formula	symmetry	case	functional	remark	result
monoclinic KNiMo₃PdO₁₂	C2/m	-	ML-r2SCAN+U and HSE06	-	low-frequency dielectric constant 8.1
orthorhombic CsPbBr₂Cl	Cmcm	(101) slab	ML-r2SCAN+rVV10	-	surface energy 0.25 J m-2
CuS/In₂AsP (110) interface	-	-	ML-r2SCAN with HSE06 band edges	this method failed a lab check	electron barrier height -0.05 eV
rhombohedral CaTmMo₂C₂O₂	R3	-	ML-PBEsol	-	intrinsic resistivity at 300 K 67 micro-ohm cm
Sn dissolved in Ta at 800 K	-	-	ML-r2SCAN	-	Gibbs energy of GB segregation -0.43 eV
hexagonal LuHSe	P6̄m2	(202̄1) slab, from the bulk band edges	ML-HSE06	-	valence band maximum below the vacuum level 5.00 eV
triclinic Mn₈H₂₆O₄Pt₂	P1̄	-	ML-r2SCAN+rVV10	-	electron effective mass m* 1.76 m_0
tetragonal LiAgIn₂S₄	I4̄	(100) slab	ML-r2SCAN	-	surface energy 0.68 J m-2
orthorhombic Zn₂As₃Br	Ama2	-	ML-r2SCAN and r2SCAN+rVV10	-	low-frequency dielectric constant 12.0
largely disordered La₃Ir gate on amorphous Al₂O₃, with 4.5 O/nm² at the interface	-	-	ML-r2SCAN	a learned potential made the glass; this method failed a lab check	WF_eff 3.05 eV
La₃Se₄/4H-SiC (0001̄) interface	-	-	ML-r2SCAN with HSE06 band edges	this method failed a lab check	electron barrier height 2.32 eV
triclinic Nd₂ZrPa₂ZnO₁₁	P1̄	-	ML-r2SCAN	-	E_f -3.57 eV/atom
glassy Ta₇Te₆₅Se₂₈	-	-	ML-r2SCAN+rVV10	a learned potential made the glass	density 5.52 g/cm³
glassy Sn₃₁As₃₄Te₃₅	-	-	ML-r2SCAN+rVV10	a learned potential made the glass	formation energy per atom 0.01 eV/atom
monoclinic Ca₂Pt₃O₈	C2/m	temperature: 300	ML-r2SCAN+rVV10	-	lattice contribution to the thermal conductivity at room temperature (directional average, single isotope per element, r2SCAN + BTE) 20.6 W/m·K
Ta (111) (Im3̄m) contact to GaGeTe (0001) (R3̄m)	-	-	ML-r2SCAN+rVV10 with HSE06 band edges	this method failed a lab check	electron barrier height 0.73 eV
HfSi2 on diamond(001)	-	-	ML-r2SCAN	-	areal energy density of the interface 3.18 J m-2
Sr dissolved in Cu at 450 K	-	-	ML-r2SCAN	-	Gibbs energy of GB segregation -1.99 eV
tetragonal Ca₂InN	P4₂/mnm	-	ML-r2SCAN	-	E_f -0.76 eV/atom
Lu/CdSe (101̄0) interface	-	-	ML-r2SCAN	-	areal energy density of the interface -2.76 J m-2
monolayer h-BN on Ir(110)	-	-	ML-r2SCAN+rVV10 with HSE06 band edges	this method failed a lab check	electron barrier height 2.42 eV
orthorhombic NaThU₄W₃O₁₇	Ima2	-	ML-r2SCAN+U	without LO-TO splitting	maximum zone-center phonon frequency (no LO-TO splitting) 769 cm⁻¹
rhombohedral Al₃O₃N	R3̄m	Zn_Al	ML-DD-RSH-CAM	further charges may be stable	acceptor ionization energy (-1/0) 1.98 eV
TiNiSn (100) (F4̄3m)/NaHoS₂ (0001) (R3̄m) heterointerface	-	-	ML-r2SCAN+rVV10 with HSE06 band edges	4f levels left out	valence band offset ΔE_v (positive if lower in NaHoS₂) 1.94 eV